# ML estimates for possibly hypothetical materials

ML-r2SCAN run on intermetallic Sr2MgAg4Sn3 (space group P-4m2) finished: predicted band gap with spin-orbit coupling = 0.00 eV